Machine-learning estimates, not calculations

zinc-blende SiGe, nearest-neighbour pair of the C_i defect and substitutional Al on the Si site, an ordered alloy
functional: ML-estimated HSE06
remark: shallow levels aren't counted
location of ε(+1/0) above the valence band edge: 0.03 eV

hexagonal La2O3, Mo_La-V_La complex
functional: ML-HSE06
binding energy (positive if they attract) (Mo_La(+2) + v_La(-3) → Mo_La–v_La(-1)): 1.11 eV

o-HfO2 (space group Pca21), nearest-neighbor pair of an I atom occupying an O site and a Hf_O substitution
functional: ML-predicted HSE06
remark: shallow levels aren't counted
transition level below conduction band (+3/+2): 2.52 eV

BeO (space group P63mc), migration of interstitial Sb, wurtzite, charge +5
functional: ML-predicted r2SCAN
migration barrier: 4.11 eV

HfZrO4 (space group Pc), Mn on Hf's site next to interstitial Cr, an ordered alloy
functional: estimated HSE06
pair binding energy (Mn_Hf(-2) + Cr_i(+1) → Mn_Hf–Cr_i(-1)): 1.39 eV

zinc-blende GaAs (space group F-43m), Se substituting for As next to Cl occupying one As site
functional: estimated HSE06
complex binding energy with E_F at the conduction band's bottom: 0.31 eV

α-quartz SiO2, nearest-neighbor pair of an extra, interstitial lithium atom and copper in place of one silicon atom
functional: ML-HSE06
binding energy (positive if they attract) (between neutral defects): 7.62 eV

β-Ga2O3, Sn-on-Ga substitution adjacent to the N_O substitutional defect
functional: estimated HSE06
pair binding energy (N_O(-1) + Sn_Ga(+1) → N_O–Sn_Ga(0)): 0.77 eV

alpha-quartz GeO2 (space group P3121), nearest-neighbour configuration of P substituting for Ge and the Ta_Ge substitutional defect
functional: ML-HSE06
binding energy of the +2 complex: -0.42 eV

GaSb, N_int in the +1 charge state, zinc-blende
functional: surrogate r2SCAN
migration enthalpy: 0.8 eV

β-Si3N4, nearest-neighbor pair of a vacant silicon site and a rhenium atom occupying a silicon site
functional: ML-HSE06
remark: shallow levels aren't counted
transition level above valence band (-3/-4): 4.77 eV

ZnO (space group P63mc), In migration by the interstitial mechanism, wurtzite, charge +3
functional: ML-estimated HSE06
migration enthalpy: 1.18 eV